# Properties predicted by machine learning (not calculations)

[ML-r2SCAN meta-GGA] Y4Mg6Ti2Ir11 [Pmma]: G = 73 GPa
[an ML model of the study of adsorption in HSE06 (starting from r2SCAN's structures)] Hf₂Zn₂GaAgS₈ [R-3, no. 148], (0001)-oriented surface: adsorption energy E_ads of CO calculated with the HSE06 hybrid functional = -0.51 eV
[ML-r2SCAN, quasi-harmonic to first order] CaIn₂Ga₂ [I4/mmm, no. 139]: r2SCAN-calculated average linear thermal expansivity at T = 300 K = 19.4 10⁻⁶/K
[ML-HSE06 hybrid DFT] BaAs8 [P-1]: estimated E_gap = 0.87 eV
[ML-r2SCAN meta-GGA] Os/diamond (111) metal-semiconductor junction: energy per unit interface area = 4.30 J m-2
[an ML model of a dielectric-dependent hybrid + spin-orbit coupling] β-Al0.5Ga1.5O3/β-Al1.25Ga0.75O3 on β-Ga2O3(001) (remark: this method failed a lab check): CBO (β-Al₁.₂₅Ga₀.₇₅O₃ relative to β-Al₀.₅Ga₁.₅O₃) = 0.72 eV
[ML-r2SCAN meta-GGA] amorphous SiYTaOxNy (Si:Y:Ta = 45:39:16, O:N = 66:34) (remark: a learned potential made the glass): estimated Eg including tail states = 3.00 eV
[ML-r2SCAN+rVV10] Mo5NiIr4 [P4/mmm]: E_f = -0.24 eV/atom
[ML-r2SCAN with HSE06 band edges] CaSc₂HfO₆ [R3, no. 146], Nb on the Hf site (remark: further charges may be stable): trap level Et − Ev (+1/0) = 4.28 eV
[ML-HSE06+D3] Rb2(NO2)Br [Amm2]: E_f = -1.28 eV/atom
[ML-r2SCAN meta-GGA] La₂ZrN₂Te₂ [I4/mmm, no. 139]: conduction-band effective mass = 0.38 m_e
[ML-r2SCAN meta-GGA] Zr [P6₃/mmc, no. 194], dilute Al dopant: heat of solution ΔH_sol from the pure element = -0.83 eV
[ML-r2SCAN meta-GGA] sodalite-type Mg₄P₆N₁₂S, (100)-oriented surface: valence band maximum below the vacuum level = 5.05 eV
[ML-r2SCAN+rVV10 with HSE06 band edges] orthorhombic Y₃TaO₇ (010)/rhombohedral IrF₃ (10-14) stack: VBO (Y₃TaO₇ relative to IrF₃) = -0.71 eV
[ML-r2SCAN+rVV10 with HSE06 band edges] Fm-3m Cu(111) on Pca21 ZrO2(110), fit 3 (remark: this method failed a lab check): n-type barrier height = 1.97 eV
[ML-HSE06 + spin-orbit coupling] interface of InAlAs (In content 43.75%) with In₀.₀₆₂₅Al₀.₆₂₅Ga₀.₃₁₂₅As₀.₄₃₇₅Sb₀.₅₆₂₅ (substrate: GaAs(001)) (remark: this method failed a lab check): CBO (In₀.₀₆₂₅Al₀.₆₂₅Ga₀.₃₁₂₅As₀.₄₃₇₅Sb₀.₅₆₂₅ relative to In₀.₄₃₇₅Al₀.₅₆₂₅As) = 0.02 eV
[ML-r2SCAN with HSE06 band edges] Ba₃WO₆ [P2₁/c, no. 14], W on the Ba site, optimal growth conditions for forming the defect (remark: further charges may be stable): formation energy for EF in the middle of the band gap = -1.03 eV
[ML-r2SCAN+rVV10] bilayer MnGa2S4 (remark: this method failed a lab check): work of adhesion (Wad) = 0.298 J m-2
[ML-r2SCAN meta-GGA] Sr2LaMg2O7 [I4/mmm]: bulk modulus B0 = 116 GPa
[ML-HSE06 hybrid DFT] Ti2SiGeC4 [Pmn21], (110) surface, from the bulk band edges: valence band maximum below the vacuum level = 5.13 eV
[ML-r2SCAN+rVV10 with HSE06 band edges] Ni (001) on LaScO₃ (100): n-type barrier height = 2.27 eV
[an ML model of the study of adsorption in HSE06+D4 (starting from r2SCAN's structures)] Ca₂MoO₄ [I4/mmm, no. 139], (001)-oriented surface: HSE06+D4 adsorption energy of hydrogen = -0.12 eV
[ML-r2SCAN+rVV10 with HSE06 band edges] Ga (010) on CaMoO₄ (001): n-type barrier height = 0.53 eV
[ML-r2SCAN meta-GGA] aluminum strontium oxide glass (Al₀.₅₈Sr₀.₄₂O₁.₂₉) (remark: a learned potential made the glass): static k value = 10.3